| Crystal | Functional | Remark | E_c(second layer) - E_c(first layer) [eV] |
|---|---|---|---|
| In0.0625Ga0.9375As0.8125Sb0.1875/GaAs on Al0.375Ga0.625P(110) | ML-HSE06 + SOC | this method failed a lab check | 0.22 |